{"formula": "RuMoPd2", "sg": "P4/mmm, #123", "xc": "ML-r2SCAN", "shear modulus [GPa]": 115}
{"formula": "Am6MoO12", "sg": "R-3", "xc": "ML-r2SCAN", "shear modulus [GPa]": 58}